Fe2Ni3Al (P4/mmm), neutral Fe vacancy, Fe-rich by ML-r2SCAN => ΔEf 1.44 eV
yttrium in copper at 650 K by ML-r2SCAN => free energy of grain boundary segregation -1.43 eV
Y2SbO2 (I4/mmm), neutral Sb-site vacancy, Sb-rich conditions by ML-r2SCAN => ΔEf 1.11 eV
Cs2Cu2HfTe4(-111) surface (P1) by ML-r²SCAN+rVV10 => ionisation energy 3.96 eV
Mg4CdS5 (I-4m2), Pb on Mg's site by ML-r²SCAN with HSE06 band edges (remark: further charges may be stable) => (0/−1) acceptor level above the valence band 3.57 eV
amorphous 90.5Ga2O3·9.5CaO by ML-r2SCAN (remark: a learned potential made the glass) => dielectric constant κ (static) 11.2
Ca6Sn2O (Fm-3m), Zn interstitial by an ML model of the study of a defect (r²SCAN, against HSE06's band edges) (remark: further charges may be stable) => E_form (mid-gap Fermi level, growth conditions favoring the defect) 2.59 eV
K2S(111) [Fm-3m]/LiI(111) [Fm-3m] by ML-r²SCAN+rVV10 with HSE06 band edges => valence-band edge of K2S above that of LiI 0.89 eV
amorphous Si41As3Te56 by ML-r²SCAN with HSE06's shift (remark: a learned potential made the glass; this method failed a lab check) => estimated optical band gap (Tauc) 1.16 eV
MgNbO3 (Cmcm) by ML-r²SCAN+U => bulk modulus B0 163 GPa
Y2AgAuAs2 (P-6m2) by ML-r²SCAN+rVV10 => estimated bandgap 0.00 eV
BaPt2S3 (P41212), neutral Pt vacancy, Pt-rich by ML-r²SCAN+rVV10 => ΔEf 1.87 eV